Surrogate-model predictions for real and hypothetical materials (not simulated directly)

We ran ML-r2SCAN+rVV10 on amorphous In54Sn29Ga17 oxide (remark: a learned potential made the glass) and found that its mean bond length is 2.09 Å.
When amorphous Mg47In30Zn23 oxide is calculated with ML-r2SCAN+rVV10 (remark: a learned potential made the glass), the mean bond length is 2.06 Å.
When amorphous Ni0.6Si0.4 (mass density 2.407 g cm⁻³) is calculated with ML-r2SCAN+rVV10 (remark: a learned potential made the glass), the mean bond length is 2.22 Å.
When amorphous Zr60N40 at 2.952 g/cm³ is calculated with ML-r2SCAN+rVV10 (remark: a learned potential made the glass), the mean bond length is 2.31 Å.
We ran ML-r2SCAN+rVV10 on amorphous Ga64Ti36 oxide (remark: a learned potential made the glass) and found that its mean bond length is 1.91 Å.
We ran ML-r2SCAN+rVV10 on amorphous La0.58Lu0.42OxNy (N/(N+O) = 0.13) (remark: a learned potential made the glass) and found that its mean bond length is 2.37 Å.
When amorphous Zr76Y24 oxynitride with 50% N is calculated with ML-r2SCAN+rVV10 (remark: a learned potential made the glass), the mean bond length is 2.20 Å.
We ran ML-r2SCAN+rVV10 on amorphous SiO2-CaO-B2O3-TiO2 (15 mol% CaO, 11.8 mol% TiO2 and 7 mol% B2O3, balance SiO2) (remark: a learned potential made the glass) and found that its mean bond length is 1.79 Å.
We ran ML-r2SCAN+rVV10 on amorphous TiO2-MgO-SnO2 (34 mol% MgO and 7 mol% SnO2, balance TiO2) (remark: a learned potential made the glass) and found that its mean bond length is 1.99 Å.
When amorphous B2O3-TiO2 (43.9 mol% B2O3, balance TiO2) is calculated with ML-r2SCAN+rVV10 (remark: a learned potential made the glass), the mean bond length is 1.66 Å.
When amorphous Ge40S52Se8 is calculated with ML-r2SCAN+rVV10 (remark: a learned potential made the glass), the mean bond length is 2.29 Å.
We ran ML-r2SCAN+rVV10 on amorphous La59N33Si8 (mass density 2.116 g cm⁻³) (remark: a learned potential made the glass) and found that its mean bond length is 2.64 Å.
When amorphous La36Ti34Zr17Si13 oxide is calculated with ML-r2SCAN+rVV10 (remark: a learned potential made the glass), the mean bond length is 2.20 Å.
We ran ML-r2SCAN on Co75Zr14Fe7C4 glass (remark: a learned potential made the glass) and found that its mean bond length is 2.59 Å.
When amorphous Ta67Al33 oxide is calculated with ML-r2SCAN+rVV10 (remark: a learned potential made the glass), the mean bond length is 1.91 Å.
When amorphous HfO2-Ta2O5-ZrO2-SiO2 (16.1 mol% ZrO2, 14.9 mol% Ta2O5 and 5.7 mol% SiO2, balance HfO2) is calculated with ML-r2SCAN+rVV10 (remark: a learned potential made the glass), the mean bond length is 2.06 Å.
When amorphous Se59Sn22Si19 is calculated with ML-r2SCAN+rVV10 (remark: a learned potential made the glass), the mean bond length is 2.51 Å.
When amorphous N73Ti16Ni11 is calculated with ML-r2SCAN (remark: a learned potential made the glass), the mean bond length is 2.14 Å.
When amorphous Zn65In23Si12 oxide is calculated with ML-r2SCAN+rVV10 (remark: a learned potential made the glass), the mean bond length is 1.99 Å.
We ran ML-r2SCAN+rVV10 on amorphous Bi66Mg23O11 (mass density 2.454 g cm⁻³) (remark: a learned potential made the glass) and found that its mean bond length is 2.53 Å.
We ran ML-r2SCAN on Zr52Ta17Si17P14 glass (remark: a learned potential made the glass) and found that its mean bond length is 3.01 Å.
When amorphous SnO2-GeO2-Al2O3 (18.4 mol% GeO2 and 8.1 mol% Al2O3, balance SnO2) is calculated with ML-r2SCAN+rVV10 (remark: a learned potential made the glass), the mean bond length is 2.00 Å.
When amorphous B0.59H0.24N0.14C0.03 (mass density 1.741 g cm⁻³) is calculated with ML-r2SCAN+rVV10 (remark: a learned potential made the glass), the mean bond length is 1.69 Å.
We ran ML-r2SCAN+rVV10 on amorphous Se34Ge22Te22S22 (remark: a learned potential made the glass) and found that its mean bond length is 2.40 Å.